Surrogate-model predictions

Calculations on Ni3N(11-21) [P6322]/CaMgC2O6(21-34) [R-3] with surrogate r2SCAN+rVV10 (remark: this method failed a lab check: work of separation) yield a work of separation per unit area of 0.9 J/m2.
With surrogate r2SCAN+rVV10, we obtain for TiB(210) [Pnma]/SrAg5(10-10) [P6/mmm] a work of separation per unit area of 2.1 J/m2.
Calculations on Ta2GaC(0001) [P63/mmc]/VB2(10-11) [P6/mmm] with surrogate r2SCAN+rVV10 yield a work of separation per unit area of 5.1 J/m2.
With surrogate r2SCAN+rVV10, we obtain for PbS(100) [Fm-3m]/Ag2O(100) [Pn-3m] a work of separation per unit area of 1.3 J/m2.
Calculations on TiAl(101) [P4/mmm]/Sb2TeSe2(0001) [R3m] with surrogate r2SCAN+rVV10 (remark: this method failed a lab check: work of separation) yield a work of separation per unit area of 1 J/m2.
Calculations on HfO2(111) [Fm-3m]/La2O3(01-11) [P-3m1] with surrogate r2SCAN+rVV10 yield a work of separation per unit area of 1 J/m2.
Calculations on Rh2P(100) [Fm-3m]/Ac(100) [Fm-3m] with surrogate r2SCAN+rVV10 yield a work of separation per unit area of 4.1 J/m2.
Calculations on CoGe(100) [C2/m]/KF(100) [Fm-3m] with surrogate r2SCAN+rVV10 (remark: this method failed a lab check: work of separation) yield a work of separation per unit area of 0.4 J/m2.
With surrogate r2SCAN+rVV10, we obtain for Be(0001) [P63/mmc]/RbSmO2(0001) [R-3m] (remark: this method failed a lab check: work of separation) a work of separation per unit area of 0.5 J/m2.
Calculations on IrO2(110) [P42/mnm]/MgTe2(100) [Pa-3] with surrogate r2SCAN+rVV10 (remark: this method failed a lab check: work of separation) yield a work of separation per unit area of 1.3 J/m2.
Calculations on an Y(0001)/Al-terminated 211 MAX-type Ta2AlC(0001) stack with surrogate r2SCAN+rVV10 (remark: this method has passed no lab check, and failed one on pairs that react) yield an interface separation energy of 3 J/m2.
With surrogate r2SCAN+rVV10, we obtain for Y3Ge4(001) [Cmcm]/NbIr(100) [P4/mmm] a work of separation per unit area of 3.8 J/m2.
Calculations on ZrB2(11-20) [P6/mmm]/Cu2CdSnS4(001) [I-42m] with surrogate r2SCAN+rVV10 (remark: this method failed a lab check: work of separation) yield a work of separation per unit area of 2.1 J/m2.
Calculations on LaCuO3(11-20) [R-3c]/CaMg2Bi2(10-11) [P-3m1] with surrogate r2SCAN+rVV10 (remark: this method failed a lab check: work of separation) yield a work of separation per unit area of 1.8 J/m2.
Calculations on ZrRu(110) [Pm-3m]/MgF2(110) [P42/mnm] with surrogate r2SCAN+rVV10 (remark: this method failed a lab check: work of separation) yield a work of separation per unit area of 1 J/m2.
With surrogate r2SCAN+rVV10, we obtain for a K(110)/Ta-terminated TaN(0001) (ε-TaN type) stack (remark: this method has passed no lab check, and failed one on pairs that react) an interface separation energy of 1.7 J/m2.
Calculations on a La(001)/fluorite-type NiSi2(110) stack with surrogate r2SCAN+rVV10 (remark: this method has passed no lab check, and failed one on pairs that react) yield an interface separation energy of 2.8 J/m2.
With surrogate r2SCAN+rVV10, we obtain for BaI2(100) [Pnma]/NaNO3(10-11) [R-3c] a work of separation per unit area of 0.4 J/m2.
Calculations on Fd-3m Fe3O4(100) on Fm-3m HoAs(100) with surrogate r2SCAN+rVV10 yield a work of separation per unit area of 2 J/m2.
With surrogate r2SCAN+rVV10, we obtain for ZrH2(101) [I4/mmm]/Zr5Te4(110) [I4/m] a work of separation per unit area of 1.1 J/m2.
Calculations on a Ca(001)/orthorhombic perovskite-type SrHfO3(001) stack with surrogate r2SCAN+rVV10 (remark: this method failed a lab check: a work of adhesion's change between two substrates) yield an interface separation energy of 1.2 J/m2.
Calculations on P-421m BaTe3(001) on I-42d CaGeN2(001) with surrogate r2SCAN+rVV10 yield a work of separation per unit area of 1.1 J/m2.
Calculations on Ru2B3(10-12) [P63/mmc]/AlO2H(100) [Pnma] with surrogate r2SCAN+rVV10 (remark: this method failed a lab check: work of separation) yield a work of separation per unit area of 1 J/m2.
Calculations on Cu2ZnGeTe4(100) [I-4]/TiPtGe(100) [F-43m] with surrogate r2SCAN+rVV10 yield a work of separation per unit area of 1.7 J/m2.